Output of a DFT surrogate for materials that may not exist (not first-principles results):

[ML-DFT (r2SCAN)] YNi on InAlAs2(001): interface energy = -1.12 J/m²
[ML-DFT (r2SCAN)] NbIr–ZnO(000-1) interface: interface energy = -0.73 J/m²
[ML-DFT (r2SCAN)] Re–InGaAs2(110) interface: interface energy = 1.42 J/m²
[ML-DFT (r2SCAN)] RhSn on InGaP2(110): interface energy = 0.69 J/m²